| Crystal | Space group | System | Functional | Surface energy [J/m²] |
|---|---|---|---|---|
| IrGdSi(2 1 0) | P213 | - | ML-r²SCAN | 1.6 |
| Al4MnSrSi2(1 0 0) | P4/nmm | - | ML-r²SCAN | 1.0 |
| CuNi2AgGe2 | P63/mmc | (11-20) surface | ML-r²SCAN | 1.1 |
| CdTe3 | Im-3m | (321) surface | ML-r²SCAN+rVV10 | 0.4 |
| Tl3Mn3Ca4Si17(12-32) | R3c | - | ML-r²SCAN | 0.9 |
| VMnNiS4(1 0 1) | Imma | - | ML-r²SCAN+rVV10 | 0.9 |
| HfBaS3(10-12) | P63/mmc | - | ML-r²SCAN+rVV10 | 0.6 |
| B12H8Ni4S2 | P21/c | (001) surface | ML-r²SCAN+rVV10 | 0.2 |
| RhGaTi2Hf2(1 0 5) | I4/mmm | - | ML-r²SCAN | 2.0 |
| Zn4OsMo(1 1 0) | F-43m | - | ML-r²SCAN | 1.8 |
| Fr2Te(1 2 1) | Pnma | - | ML-r²SCAN+rVV10 | 0.3 |
| BiAs3(1 1 0) | C2/m | - | ML-r²SCAN+rVV10 | 0.5 |
| AuBa2TeSe5(1 0 0) | Cmc21 | - | ML-r²SCAN | 0.4 |
| SnBaO3(0 4 1) | Cmcm | - | ML-r²SCAN | 0.8 |
| Hg3Mg8GeS12(0 3 -2) | P1 | - | ML-r²SCAN | 0.5 |
| CsRb2DyTe3 | C2/m | (22-1) surface | ML-r²SCAN | 0.2 |